Estimates, from a fitted model

# ML-estimated highest zone-center phonon frequency [cm⁻¹]; ML-estimated thermal conductivity [W/(m K)]; ML-estimated enthalpy of formation [eV/atom]
Cl6SiTl2 is 498 0.472 -1.31
CrCoI₃Br₂ is 289 0.82 -0.59
NbGeSe is 290 6.0 -0.71